| formula | space group | system | method | remark | result |
|---|---|---|---|---|---|
| Sc$_{3}$Co | Pm-3n, cubic | neutral V$_\text{Co}$ center, μ_Co at the Co-rich limit | ML-r²SCAN | - | energy of formation 1.37 eV |
| BaZnLaF$_{7}$ | Pmm2, orthorhombic | - | ML-r²SCAN | - | bulk modulus 74 GPa |
| low-temperature argyrodite Ag$_{8}$SnSe$_{6}$ | - | - | ML-r²SCAN | - | bulk modulus 44.2 GPa |
| Bi(0001) on NiGe(111) (MnP structure) | - | - | ML-r2SCAN+rVV10 | this method failed a lab check | work of separation 0.88 J/m^2 |
| ordered CsCaSi$_{0.5}$Ge$_{0.5}$O$_{4}$ | P2$_{1}$/c, monoclinic | - | ML-HSE | - | high-frequency relative permittivity 2.64 |
| K3SiGe2Rh3O12 | P321 | - | ML-r²SCAN | - | r2SCAN high-frequency relative permittivity 4.04 |
| Sr$_{3}$LaSi$_{8}$Ni$_{10}$ | C2/m, monoclinic | - | ML-r²SCAN | - | ΔH$_{f}$ -0.58 eV atom⁻¹ |
| Si3BiTe2 | Pnma | - | ML-r2SCAN+rVV10 | - | bulk modulus 29.1 GPa |